Estimates, from a fitted model

For each compound: ML-estimated lattice parameter a [nm]; ML-estimated volume per atom [Å³]; ML-estimated room-temperature thermal conductivity [W/(m K)]
RbZnBr₃ (P6₃/mmc) is 0.80, 32.3, 0.55
TbAl₉Co₄Si₆ (P4₂/nmc) is 0.79, 14.70, 12.9
NaV3Zn4O12 (I-42d) is 0.88, 12.12, 2.18
Cs₄V₅CdClO₁₅ (P4) is 0.99, 19.31, 1.04
Rb4Sb6Si (P-3) is 1.15, 39.3, 0.67
Nb₃Sb₀.₉₂N₀.₀₈ (Pm-3n) is 0.547, 17.95, 9.5
Ca₀.₉₈Sr₀.₀₂NaH₃ (Pm-3m) is 0.436, 13.51, 4.64
Zr₀.₉₈₈Nb₀.₀₁₁Be₀.₀₀₁N₀.₉₃₂ (Fm-3m) is 0.485, 12.06, 66
HfScAsP (P6₃mc) is 0.369, 18.79, 12.9
CaZnCl4 (I41/a) is 0.64, 24.7, 1.17
CaAu₀.₆Cu₀.₄As (P6₃/mmc) is 0.431, 21.2, 1.84
TbCoSi₂Pd₂ (I4/mmm) is 0.527, 15.50, 17.2
HoAg₄P₁₂ (Im-3) is 0.86, 19.22, 1.76
BaAlGaS₄ (P6₃22) is 0.72, 25.3, 1.56
TlAg₁.₈₈Cu₀.₁₂S₂ (I4/mmm) is 0.443, 22.1, 1.93
Dion–Jacobson layered perovskite RbSr₂Ta₃O₁₀ is 0.401, 14.50, 1.93
Ta₀.₉₂La₀.₀₈ (P6₃/mmc) is 0.84, 19.41, 14.4
SnCo₅P (P4/mmm) is 0.443, 12.19, 11.1
InAg4SbBr12 (Fm-3m) is 1.07, 29.9, 0.353
Sc₃Fe₃Si₅N₇ (P6₃/mmc) is 0.422, 10.76, 8.7
ZrMn0.02Ni0.98F6 (Fm-3m) is 0.77, 15.50, 3.47
ZrCoO (P-62m) is 0.552, 12.25, 9.8
LiFeBP₂O₁₁ (P6₁) is 0.82, 12.24, 3.28
LaMn₀.₇₇Ni₁.₂₃Si₂ (I4/mmm) is 0.409, 16.81, 13.4